Surrogate-model predictions

Compound	Method	Work of separation [J/m²]
tetragonal InGaAs₂(100) [zincblende (110)]/tetragonal CuGaS₂(101)	ML-r2SCAN+rVV10	0.8
cubic ZnGa₂O₄(100)/cubic AlAs(100)	ML-r2SCAN+rVV10	3.1